Estimates for ideal, clean interfaces

Within estimated r2SCAN+rVV10, the L12 NbRh$_3$(110)/cubic aluminum phosphide (110) interface (remark: this method failed a lab check: work of separation) is found to have a work of separation W$_{sep}$ of 3.6 J m⁻².

Within estimated r2SCAN+rVV10, the cubic yttrium dihydride (110)/trigonal Li$_2$CeP$_2$(0001) interface (remark: this method failed a lab check: work of separation) is found to have a work of separation W$_{sep}$ of 1.5 J m⁻².

Within estimated r2SCAN+rVV10, the tetragonal molybdenum dioxide (101)/rhombohedral antimony telluride (0001) interface (remark: this method failed a lab check: work of separation) is found to have a work of separation W$_{sep}$ of 0.6 J m⁻².

the D022 NbGa$_3$(101)/tetragonal praseodymium oxytelluride (101) interface was studied in estimated r2SCAN+rVV10 (remark: this method failed a lab check: work of separation), where its work of separation W$_{sep}$ equals 1.1 J m⁻².

the bcc tantalum(111)/rhombohedral diyttrium carbide (0001) interface was studied in estimated r2SCAN+rVV10, where its work of separation W$_{sep}$ equals 2.5 J m⁻².

P63/mmc Re(0001) on R-3m RbTbSe2(10-14) was studied in estimated r2SCAN+rVV10 (remark: this method failed a lab check: work of separation), where its work of separation W$_{sep}$ equals 1.2 J m⁻².

Within estimated r2SCAN+rVV10, the hexagonal rhenium(0001)/CrB-type nickel monoboride (111) interface is found to have a work of separation W$_{sep}$ of 5 J m⁻².

Pm-3m VTc(110) on Pa-3 PdAs2(110) was studied in estimated r2SCAN+rVV10, where its work of separation W$_{sep}$ equals 3.5 J m⁻².